orthorhombic Sr2Al2Sn2O9 (Pbcn); ML-r2SCAN; static dielectric constant 9.8
Ba2MnS3 (Pnma), interstitial F; an ML model of the study of a defect (r2SCAN+rVV10, against HSE06's band edges) (remark: further charges may be stable); defect's formation energy in mid-gap, under the growth that favours it 1.06 eV
cubic TbMo2Al4 (Im-3m); ML-r2SCAN+rVV10, quasi-harmonic to first order; mean linear thermal expansion at 300 K by r2SCAN 8.0 10⁻⁶/K
LaMg (R-3m); ML-PBEsol; phonon-limited resistivity at 300 K 78 μΩ cm
monoclinic Rh2TeAs (P2_1), (10-1) facet; ML-r2SCAN+rVV10; work function 4.82 eV
SrSc2TiS6 (P-3m1); ML-r2SCAN (remark: without LO-TO splitting); highest zone-center phonon 359 cm⁻¹
film of NiB(010) (Cmcm) on Sr2Ta2O7(010) (Cmcm); ML-r2SCAN+rVV10 with HSE06 band edges (remark: this method failed a lab check); electron barrier 0.69 eV
amorphous GeTeSe (atomic ratio Ge:Te:Se = 7:32:61); ML-r2SCAN+rVV10 (remark: a learned potential made the glass); density 4.81 g/cm³
tetragonal Ca2PdPt3Sb4 (P-4m2); ML-r2SCAN; plasma frequency 4.17 eV
P63/mmc Zr2InN(0001) on Cmcm HfSi2(010); ML-r2SCAN+rVV10 (remark: this method failed a lab check); work of separation 5.05 J/m²
NiMoB glass (atomic ratio Ni:Mo:B = 46:36:18); ML-r2SCAN (remark: a learned potential made the glass); formation energy 0.02 eV/atom
trigonal InNi10Pt8 (P-3m1), (10-12) facet; ML-r2SCAN+rVV10; work function 4.93 eV
orthorhombic LiCaCu4S2O2 (Cmcm); ML-r2SCAN; plasma frequency 2.20 eV
a-Al2O3 with a PdSc metal gate; ML-r2SCAN (remark: a learned potential made the glass); unrelaxed work of separation 2.94 J/m²
a-Al2O3 with a Zr3Cd metal gate, with 4.5 O/nm² at the interface; ML-r2SCAN (remark: a learned potential made the glass); unrelaxed work of separation 2.73 J/m²
P-1 HfZrO4(101) [baddeleyite (-101)] on Fm-3m Mg2Sn(110); ML-r2SCAN+rVV10 (remark: this method failed a lab check); work of separation 1.17 J/m²